ML estimates for real and hypothetical materials (not first-principles results).

crystal	functional	remark	result
Al-ended 211 MAX-type Ti2AlC (0001) covered by CuZn (110)	ML-r²SCAN+rVV10	this method failed a lab check	work of separation 2.72 J/m²
1L MoS2/Zn (10-10) interface	ML-r²SCAN+rVV10 with HSE06 band edges	this method failed a lab check	electron barrier 0.47 eV